Surrogate-model predictions

[ML-predicted r2SCAN+rVV10] hexagonal yttrium disilicide (101̄1) on body-centered cubic lithium (110): work of separation per unit area = 1.47 J/m^2
[ML-predicted r2SCAN+rVV10] cubic iridium (111) on trirutile-type magnesium bismuthate (101) (remark: this method failed a lab check: work of separation): work of separation per unit area = 3.36 J/m^2
[ML-predicted r2SCAN+rVV10] cubic actinium dihydride (111) on orthorhombic titanium digermanide (010): work of separation per unit area = 1.57 J/m^2
[ML-predicted r2SCAN+rVV10] Fm-3m Au(110) on I-4 Ni3P(100): work of separation per unit area = 2.55 J/m^2
[ML-predicted r2SCAN+rVV10] cubic cobalt disilicide (110) on B2 YbIn (111): work of separation per unit area = 2.53 J/m^2
[ML-predicted r2SCAN+rVV10] CsCl-type TiRe (110) on Fe2P-type palladium silicide (101̄0): work of separation per unit area = 4.52 J/m^2
[ML-predicted r2SCAN+rVV10] cubic Ca₃SnO (100) on cubic sodium bromide (100): work of separation per unit area = 0.43 J/m^2
[ML-predicted r2SCAN+rVV10] Pm-3m BaSnO3(100) on R-3m Ba3V2O8(0001): work of separation per unit area = 0.83 J/m^2